# Approximate values from a learned model

With ML-r²SCAN, we obtain for V7Cu in I4/mmm a ρ(300 K) of 53 μΩ cm.
Calculations on the (11-20) face of K3La2Se2S3 in R-3m with ML-r²SCAN yield a CH3 adsorption energy (r2SCAN) of 0.5 eV.
With ML-r2SCAN+rVV10, we obtain for C24H38Si2 in P-1 a hole eff. mass of 6 mₑ.
With ML-r2SCAN+rVV10, we obtain for MgFeRu3Os2Al2Si7 in P-1 a shear modulus G of 128 GPa.